Formula, Space group, Method, States at the Fermi level [per eV per atom]
Ta8Al, No. 148, ML-r²SCAN, 1.04
Y9Ti2Si13, No. 139, ML-r²SCAN, 0.411
LaCu5As2, No. 71, ML-r²SCAN, 0.297
FeAg13RhAu2, No. 129, ML-r²SCAN, 0.347
Tm3Ni2Ag2Bi3, P21/m, ML-r2SCAN+rVV10, 0.178
LaPtGa, Pnma, ML-r²SCAN, 0.507
Y4SiSb2Te, P2/m, ML-r2SCAN+rVV10, 0.134
Sr4TiNb3O12, No. 229, ML-r²SCAN, 0.239
HfVCAs, No. 187, ML-r²SCAN, 0.249
Cr4PdN, No. 15, ML-r²SCAN, 0.497
Pd8PbH4, I4/mmm, ML-r²SCAN, 0.266
Zr4BN2, No. 63, ML-r²SCAN, 0.331
Rh3Ir5, No. 65, ML-r²SCAN, 0.99
CaPtIn6, No. 123, ML-r²SCAN, 0.304
CoNi15Cu4, P21, ML-r²SCAN, 0.88
CaMgCuIn2, No. 119, ML-r²SCAN, 0.506
MgFePd, P4/nmm, ML-r²SCAN, 0.448
NbBi, No. 146, ML-r2SCAN+rVV10, 0.412
UPd4Pt, Cmmm, ML-r²SCAN, 0.709
Hf2TiAl, P4/mmm, ML-r²SCAN, 0.80
SrCa12Zn6, No. 204, ML-r²SCAN, 0.85
Co2ZnAl, P4/mmm, ML-r²SCAN, 0.434
La8CoBaPt2, P2/m, ML-r²SCAN, 0.92
CoRhAl2, No. 225, ML-r²SCAN, 0.231
TiV14Cr, No. 65, ML-r²SCAN, 1.37
Mg8SbTe2Pd3, No. 146, ML-r²SCAN, 0.270
ScMoGe3, No. 194, ML-r²SCAN, 0.308
TlCuAs2, Fmm2, ML-r²SCAN, 0.309
La3Zn3In8, No. 71, ML-r²SCAN, 0.375
Sc2Cu3Si4, Cmce, ML-r²SCAN, 0.274
Pd8AuPo2, No. 8, ML-r²SCAN, 0.518
Ba4Ga3Sn, No. 25, ML-r²SCAN, 0.553